ML estimates for known or invented materials (not first-principles results).

Calculations on a neutral Zn vacancy in Li6YZn2Rh3 (space group P4/mmm) (Zn-rich) with ML-r²SCAN yield a formation enthalpy of 1.59 eV.
Calculations on the neutral point defect V_Ca in triclinic AgCa2NaP6O18 (space group P-1) (Ca-rich) with ML-r²SCAN yield a formation enthalpy of 10.20 eV.
With ML-r²SCAN, we obtain for the neutral point defect V_Ag in orthorhombic In2Ag3 (space group Pmma) (Ag-rich) a formation enthalpy of 0.26 eV.
With ML-r²SCAN, we obtain for the neutral point defect V_C in orthorhombic Al3Zr2C2 (space group Cmmm) (C-rich) a formation enthalpy of 1.24 eV.
Calculations on the neutral point defect V_O in orthorhombic BRhO3 (space group Pnma) (O-rich) with ML-r²SCAN yield a formation enthalpy of 4.45 eV.
With ML-r²SCAN, we obtain for a neutral Mn vacancy in Sr2Li2Mn4Ni15Ge4 (space group Cmc21) (Mn-rich) a formation enthalpy of 1.58 eV.
With ML-r²SCAN, we obtain for the neutral point defect V_Y in rhombohedral Ag3Sc2YS6 (space group R-3) (Y-rich) a formation enthalpy of 8.14 eV.
With ML-r²SCAN, we obtain for the neutral point defect V_Zr in orthorhombic Zr2HfN (space group Pmmm) (Zr-rich) a formation enthalpy of 3.61 eV.
With ML-r²SCAN, we obtain for the neutral point defect V_Si in orthorhombic Fe3Cr2Sc3Si9 (space group Cmcm) (Si-rich) a formation enthalpy of 1.29 eV.
With ML-r²SCAN, we obtain for a neutral Sn vacancy in Sn4Ni2O (space group Fd-3m) (Sn-rich) a formation enthalpy of 0.69 eV.
With ML-r²SCAN, we obtain for the neutral point defect V_Se in monoclinic Y6C2Se2S (space group C2/m) (Se-rich) a formation enthalpy of 4.74 eV.
Calculations on the neutral point defect V_Mg in tetragonal Zn2FeMg (space group I4/mmm) (Mg-rich) with ML-PBEsol yield a formation enthalpy of 0.88 eV.
Calculations on a neutral Li vacancy in Li3PSe4 (space group Pmn21) (Li-rich) with ML-r²SCAN yield a formation enthalpy of 3.37 eV.
With ML-r²SCAN, we obtain for the neutral point defect V_Y in orthorhombic RhHg4Ag2TlY6 (space group Cmcm) (Y-rich) a formation enthalpy of 2.08 eV.
With ML-r²SCAN, we obtain for the neutral point defect V_Ca in rhombohedral Ca3O (space group R-3c) (Ca-rich) a formation enthalpy of 1.29 eV.
Calculations on the neutral point defect V_Ge in monoclinic Nd6Ge4O17 (space group P2/c) (Ge-rich) with ML-r²SCAN yield a formation enthalpy of 8.36 eV.
With ML-r²SCAN, we obtain for the neutral point defect V_P in triclinic InSc3P (space group P-1) (P-rich) a formation enthalpy of 4.46 eV.
With ML-r²SCAN, we obtain for the neutral point defect V_O in monoclinic RbSbP2O8 (space group P2/m) (O-rich) a formation enthalpy of 3.22 eV.
With ML-r²SCAN+rVV10, we obtain for the neutral point defect V_Hg in triclinic Hg3Ag6Ti2Mg4Ge3S20 (space group P-1) (Hg-rich) a formation enthalpy of 1.85 eV.
With ML-r²SCAN, we obtain for a neutral O vacancy in Be3In2O4 (space group P-421m) (O-rich) a formation enthalpy of 5.67 eV.
Calculations on the neutral point defect V_C in cubic PbSc3C (space group Pm-3m) (C-rich) with ML-r²SCAN yield a formation enthalpy of 2.55 eV.
With ML-r²SCAN, we obtain for a neutral N vacancy in Ti5N6 (space group Cmcm) (N-rich) a formation enthalpy of 2.45 eV.
With ML-r²SCAN+rVV10, we obtain for the neutral point defect V_Sb in orthorhombic Bi7TiCe3Sb6 (space group C2221) (Sb-rich) a formation enthalpy of 1.29 eV.
With ML-r²SCAN, we obtain for a neutral O vacancy in CaLa2Y2O8 (space group P3m1) (O-rich) a formation enthalpy of 0.58 eV.
Calculations on the neutral point defect V_N in tetragonal Ni2La3Si2N3 (space group I4/mmm) (N-rich) with ML-PBEsol yield a formation enthalpy of 2.50 eV.
With ML-r²SCAN+rVV10, we obtain for the neutral point defect V_S in rhombohedral Ca4S3Se (space group R3m) (S-rich) a formation enthalpy of 5.10 eV.
Calculations on the neutral point defect V_N in tetragonal TaTiAlN4 (space group P4122) (N-rich) with ML-r²SCAN yield a formation enthalpy of 2.18 eV.
Calculations on the neutral point defect V_Se in cubic RhPSe (space group P213) (Se-rich) with ML-r²SCAN yield a formation enthalpy of 3.82 eV.
Calculations on the neutral point defect V_Ir in orthorhombic Ir6Y3Si5 (space group Immm) (Ir-rich) with ML-r²SCAN yield a formation enthalpy of 2.01 eV.
With ML-r²SCAN, we obtain for a neutral Sc vacancy in LaSc3S6 (space group P21/m) (Sc-rich) a formation enthalpy of 7.71 eV.
Calculations on the neutral point defect V_Pd in hexagonal ZnPdHo (space group P-62m) (Pd-rich) with ML-r²SCAN yield a formation enthalpy of 2.02 eV.
Calculations on the neutral point defect V_N in tetragonal In3N (space group I-4) (N-rich) with ML-r²SCAN yield a formation enthalpy of 0.42 eV.